Estimated by a model fitted to DFT

At the surrogate r2SCAN level, the -2 state of vacancy-mediated Hf_C (V_C partner) in SiC (3C) shows a hopping barrier for long-range diffusion of 4.62 eV. According to ML-predicted r2SCAN, As migration by the interstitial mechanism in ZrSiO4 (I41/amd) (zircon-type, charge -1) has a migration enthalpy of 0.63 eV. According to ML-estimated HSE06, migration of interstitial cobalt in BN (P63/mmc) (hexagonal, charge 0) has a migration barrier of 0.15 eV. At the estimated r2SCAN level, mobile interstitial Ta in charge state 0 in zinc-blende BAs shows a diffusion barrier of 2.7 eV. According to ML-predicted HSE06, Br atom at an interstitial site carrying total charge -1 in ZnTe (F-43m) (zinc-blende) has a migration barrier of 0.93 eV. According to estimated HSE06, the N interstitial [0] in Ga2O3 (C2/m) (β-phase) has a kinetic barrier to long-range diffusion of 1.34 eV. According to ML-predicted HSE06, Ti migration by the interstitial mechanism in ZrO2 (P42/nmc) (tetragonal, charge +4) has an activation energy for migration of 2.39 eV. According to ML-estimated r2SCAN, diffusing Ru interstitials [+3] in LiTaO3 (R3c) (rhombohedral) has a kinetic barrier to long-range diffusion of 2.91 eV. According to surrogate r2SCAN, interstitial Cu [+2] in bulk 2H-WS2 has an energy barrier for diffusion (excluding formation) of 0.61 eV. At the surrogate HSE06 level, W substituting Be and migrating via a Be vacancy carrying total charge 0 in BeO (P63mc) (wurtzite) shows a migration enthalpy of 2.66 eV. At the ML-predicted HSE06 level, the interstitial C atom carrying total charge -2 in germanium shows an energy barrier for diffusion (excluding formation) of 0.73 eV. According to surrogate HSE06, Ta_i(+5) in GaP (F-43m) (zinc-blende) has a migration barrier of 2.74 eV.